Estimated by a model fitted to DFT

With ML-estimated r²SCAN+rVV10, we obtain for a Hf3Si2(110)/Nb5Ge3(110) junction a separation work of 4.14 J/m².
With ML-estimated r²SCAN+rVV10, we obtain for a Pd(111)/Gd2BiO2(001) junction a separation work of 3.74 J/m².
Calculations on a Sr2Ru3O10(100)/Si(111) junction with ML-estimated r²SCAN+rVV10 (remark: this method failed a lab check: work of separation) yield a separation work of 2.92 J/m².
Calculations on a Cu(111)/PtSe2(0001) junction with ML-estimated r²SCAN+rVV10 yield a separation work of 1.28 J/m².